Machine-learning estimates (not first-principles results)

We ran ML-r²SCAN on Y8Rh5C12 (space group C2/m) and found that its ħω_p is 2.11 eV.
When Ru (0001) on ZnTiO3 (0001) is calculated with ML-r²SCAN+rVV10 with HSE06 band edges, the ΦBn is 1.81 eV.
When Au (111) on Y2Si2O7 (111) is calculated with ML-r²SCAN+rVV10 with HSE06 band edges, the ΦBn is 3.40 eV.
When Ra3(SeO4)F4 (021) (space group #51) is calculated with ML-r²SCAN, the VBM depth below vacuum is 5.65 eV.
When the cesium scandium titanium sulfide CsSc13Ti6S32 (space group #10) is calculated with ML-r²SCAN+rVV10, the compression modulus is 29.5 GPa.
We ran ML-GGA-PBEsol on SrAlIO6 (space group #149) (remark: without LO-TO splitting) and found that its maximum zone-center phonon frequency (no LO-TO splitting) is 731 1/cm.
When a film of hexagonal Mg (10-11) on orthorhombic Rh2S3 (010) is calculated with ML-r²SCAN+rVV10 with HSE06 band edges (remark: this method failed a lab check), the ΦBn is 0.40 eV.
When the (0001) facet of MoO(OH) (space group #160) is calculated with ML-r²SCAN, the surface energy per unit area is 0.47 J/m².
When CuAg6SbTe8Pt2 (space group #7) is calculated with ML-r²SCAN+rVV10, the shear elastic modulus is 15.7 GPa.
When a B2 TiRe (111)/cubic LiZn (111) stack is calculated with ML-r²SCAN+rVV10 (remark: this method failed a lab check), the W_sep is 3.18 J/m².
We ran ML-RPBE on Hf2SiTe2 (0001) (space group #166) and found that its ΔE_H (RPBE) is 1.04 eV.
When the lanthanum scandium rhodium oxide La2ScRhO6 (space group #14) is calculated with ML-r²SCAN, the average linear thermal expansivity at T = 300 K is 7.3 ppm/K.
When Cr as a dilute alloying solute in magnesium (Mg) (space group #225) is calculated with ML-r²SCAN, the ΔH_sol (elemental solute reference) is 0.71 eV.
When CuAu (101) on Ta2O5 (111) is calculated with ML-r²SCAN+rVV10 with HSE06 band edges, the ΦBn is 1.25 eV.
When a two-layer Ni2BiTe2 slab is calculated with ML-r²SCAN+rVV10 (remark: this method failed a lab check), the work of separation W_sep is 0.443 J/m².
When Be5Au on Ga2AsP(001) is calculated with ML-r²SCAN with HSE06 band edges (remark: this method failed a lab check), the ΦBn is 1.10 eV.